Calculated results with some random noise added

compound & system & functional & remark & (+7/+5) transition level above the valence band [eV] \\
\hline
m-HfO$_{2}$ & pair made of S substituting for O and Lu substituting for Hf & approximate DFT-HSE06 & Lu_Hf–S_O(+7) may not be converged; the host may rearrange around Lu_Hf–S_O(+5); Lu_Hf–S_O(+5) may not be converged; a level of Lu_Hf–S_O may be missing & 0.37 \\